# Output of a DFT surrogate for possibly hypothetical materials (not simulated directly)

Crystal	Symmetry	Case	Functional	Remark	Result
Ta2AlB6	P6/mmm	-	ML-r2SCAN	-	predicted band gap 0.0 eV
Cs2MoO2F4·H2O	P212121	-	ML-r2SCAN+rVV10	-	hole mass 28 m_e
NaBN6H3F5 (1 0 -2)	P21	-	ML-r2SCAN+rVV10	-	surface energy 0.2 J/m²
Al4SbTe3	P4/mmm	(102) surface	ML-r2SCAN	-	surface energy 0.3 J/m²
InSc2N3	P42/mnm	-	ML-HSE06	-	predicted band gap 1.6 eV
MgTiAu2 (0 2 1)	Cmcm	-	ML-r2SCAN	-	surface energy 1.3 J/m²
Ca6BeMoAs2N4	P-1	-	ML-HSE06	-	electronic permittivity 7.4
CsBrF6	R-3	-	ML-r2SCAN	-	static dielectric constant 6.3
Rb2SrCl4	Pbam	-	ML-r2SCAN+rVV10	-	electron effective mass 0.5 electron masses
CuGeSe (1 0 0)	P213	-	an ML model of the study of adsorption in HSE06 (starting from r2SCAN's structures)	-	adsorption energy of H by HSE06 0.0 eV
InSe(0001) [P-6m2] on orthorhombic MoO3(100)	-	-	ML-r2SCAN+rVV10	this method failed a lab check	work of separation 0.2 J/m²
GeO	Pca21	-	ML-r2SCAN+rVV10	-	formation energy -1.2 eV per atom